Estimates, from a fitted model

# ML-estimated mean atomic volume [Å³]; ML-estimated Debye temperature θ_D [K]
CsGd0.08Tb1.92Ag3Te5 | 31 161
Y2CrAlO6 | 10.7 621
Ca12 Cu17 O29 | 11.9 396
Eu2 Ge2 O1 Te6 Zn1 | 30 171
Co3 Nb1 | 12.2 460
C2 Nd2 Ru1 | 17.4 297
LiCaAs3O9 | 12.4 438
DySiIr0.95O0.05 | 17.6 320
K2 Na1 O8 Tb1 V2 | 15.6 360
NiAsTe | 18.7 286
Ba2 Mn1 Nb1 O6 | 13.5 424
Cu1 Ga1 Tm1 | 18.2 301
Rb2Li2SiO4 | 14.3 361
Cs2 O12 W3 Zn2 | 17.4 241
Cu4 Ge1 O17 P4 Sr1 | 11.7 500
Rb0.3K1.7CuV2O6Cl2 | 17.4 279
Si15S4F8 | 18.5 335
monoclinic V0.95P0.05SeO4 (P21/c, No. 14) | 13.0 386
Ag7 Au1 Mn2 | 16.9 211
Gd2Ga3Ge4 | 20 267
Cs1 Ge6 Mn3 O6 Te2 | 21 226
Ba1 S4 Y2 | 25 300
Ba2 Cd6 Sb10 Sr3 Zn4 | 29 200
B2 Nd1 O2 | 11.7 506